Neural-network predictions for real and hypothetical materials.

[ML-r2SCAN+rVV10] C2/c CaGa4O7(20-1) on Pm-3m YPd3(100), fit 4 (remark: this method failed a lab check): work of separation = 2.37 J/m²
[ML-DD-RSH-CAM] Mg₇Ti₈O₂₄ (C2/m, no. 12): predicted band gap = 5.22 eV
[ML-r2SCAN+rVV10 with HSE06 band edges] lanthanum diarsenide (P2₁/c, no. 14), point defect Si(As), in the growth environment that most promotes this defect (remark: further charges may be stable): formation energy with Fermi level in mid gap = 1.36 eV
[ML-HSE06] Sb₇RuS₅ (Cmc2₁, no. 36): predicted band gap = 0.27 eV
[ML-RPBE] Zr₃HfO(022̄1) (R3, no. 146): adsorption energy of N by RPBE = -3.14 eV
[ML-r2SCAN] Sc₂LuLaO₆(010) (Pmc2₁, no. 26): ionization energy = 5.50 eV
[ML-r2SCAN+U] Pd₄Co₃FeF₂₄ (R3, no. 146) (remark: without LO-TO splitting): highest zone-center phonon = 601 cm⁻¹
[ML-r2SCAN] nickel(II) selenide (Cmcm, no. 63): mean linear thermal expansion at 300 K = 14.3 ppm/K
[ML-r2SCAN] Zr3Ta2P5 (R-3m), neutral P vacancy, P-rich: formation energy = 2.81 eV
[ML-r2SCAN+rVV10] Ag₄Mn₆Ce₃AsSe₂₀ (P3̄1m, no. 162): shear modulus = 18.8 GPa
[an ML model of a dielectric-dependent hybrid+SOC] junction between SrSnO₃ and LaGaO₃, coherently strained to (001)-oriented BaTiO₃ (remark: this method failed a lab check): hole barrier from the first layer into the second = -0.69 eV
[ML-HSE06] Sc₆Zn₃CuB₃Au₂O₁₈ (P1̄, no. 2): predicted band gap = 2.62 eV